Calculated results with some random noise added

3C-SiC, complex of a V_Si vacancy and a vacant Si site | approximate HSE06 (remark: v_Si–v_Si(0) can rearrange into a lower defect; v_Si–v_Si(-2) can rearrange into a lower defect) | energy of the 0/-2 transition above the valence band top: 1.32 eV
monoclinic HfO2, substitutional Sc on the Hf site adjacent to the Ba-on-Hf substitution | approximate HSE06 | binding energy evaluated at the conduction band's bottom: -0.44 eV
fluorite CaF2, substitutional O on the F site adjacent to H at an interstitial site | approximate HSE06 | +2/+1 ionization level above the VBM: 0.9 eV
monoclinic ZrO2, Nb_Zr with a neighbouring V_Zr with charge -3 | approximate r2SCAN | migration enthalpy (along [0 0 1]): 3.15 eV